{"formula": "Ba2SnSi2O8", "sg": "P63/m", "xc": "ML-r2SCAN+U", "electron effective mass m* [m_e]": 0.5}
{"formula": "Si8Sb3", "sg": "R-3m", "xc": "ML-r2SCAN+rVV10", "E_form [eV/atom]": 0.1}
{"formula": "Y2CS", "sg": "R-3m", "xc": "ML-r2SCAN", "compression modulus [GPa]": 111}
{"formula": "Bi2S3", "sg": "Pnma", "case": "H interstitial defect, in the growth that favours it most", "xc": "ML-r2SCAN+rVV10 with HSE06 band edges", "remark": "further charges may be stable", "formation energy with the Fermi level at midgap [eV]": 0.5}